Formula; Symmetry; Functional; Result
La3InO; Pm-3m; ML-r²SCAN; modulus of elasticity in shear 40 GPa
(110) ThSr₂ surface; #67; ML-r2SCAN+rVV10; electron work function 2.7 eV